compound, symmetry, method, vibrational free energy (50 K) [meV/atom]
EuRu2P2, "P3221, no. 154", ML-DFT (r2SCAN), 41
TlBF4, "Pnma, no. 62", ML-DFT (r2SCAN), 67